Machine-learning estimates, not calculations

zircon (ZrSiO4), Li_Si–Be_Zr complex | ML-predicted HSE06 | binding energy of the complex for Be_Zr (q = -2) + Li_Si (q = -3) ⇌ (Be_Zr–Li_Si) (q = -5) (> 0 is attractive) -1.55 eV
ferroelectric orthorhombic hafnium oxide, Sc_Hf–Cd_Hf complex | ML-estimated HSE06 (remark: shallow levels aren't counted) | acceptor ionization energy (0/−) 0.94 eV
rhombohedral lanthanum aluminate (R-3c), Hf_Al–Be_La complex | ML-predicted HSE06 | binding energy of the complex for Fermi energy at mid-gap (> 0 is attractive) 0.61 eV
monoclinic gallium oxide, Mo_Ga–Cl_O complex | estimated HSE06 (remark: shallow levels aren't counted) | (3+/2+) CTL above the VBM 1.59 eV
4H-SiC (P63mc), Si on C's site next to interstitial Mn | estimated HSE06 (remark: shallow levels aren't counted) | donor ionization energy (+/0) 0.67 eV
monoclinic ZrO2 (P21/c), Sr on Zr's site next to W on Zr's site | ML-predicted HSE06 (remark: shallow levels aren't counted) | (3+/2+) CTL above the VBM 0.27 eV
GaN (gallium nitride), H_i–Y_Ga complex | ML-predicted HSE06 | binding energy of the complex for Y_Ga (q = 0) + H_i (q = -1) ⇌ (Y_Ga–H_i) (q = -1) (> 0 is attractive) 0.55 eV
Si (silicon), complex of the vanadium interstitial and the O interstitial | surrogate HSE06 | binding energy of the complex for O_i (q = 0) + vanadium_i (q = 0) ⇌ (O_i–vanadium_i) (q = 0) (> 0 is attractive) 0.66 eV